Approximate values from a learned model for real and hypothetical materials (not calculations).

With ML-DFT-r2SCAN, we obtain for the (001) face of KN (No. 2) a surface energy γ of 0.17 J/m2.
With ML-DFT-r2SCAN, we obtain for the (0001) face of Cd5I2O12 (No. 148) a surface energy γ of 0.59 J/m2.
Calculations on the (10-10) surface of Zr3RhC2 (P63/mmc) with ML-DFT-r2SCAN yield a surface energy γ of 1.88 J/m2.
With ML-r2SCAN+rVV10, we obtain for the (401) surface of GeSiSe3 (C2/m) a surface energy γ of 0.18 J/m2.